# Predictions of a model fitted to DFT for possibly hypothetical materials

[ML-r²SCAN] Hf4BeSiB6 [Pmm2]: intrinsic resistivity at 300 K = 10.0 micro-ohm cm
[ML-r²SCAN] ZnTaNa₂N [C2/m]: intrinsic resistivity at 300 K = 21.1 micro-ohm cm
[ML-PBEsol+SOC] In₂Ag₂Te₃Pd₁₀Au₃ [P3m1]: intrinsic resistivity at 300 K = 24.3 micro-ohm cm
[ML-r²SCAN] ScNi₂Sb [P6₃/mmc]: intrinsic resistivity at 300 K = 33.1 micro-ohm cm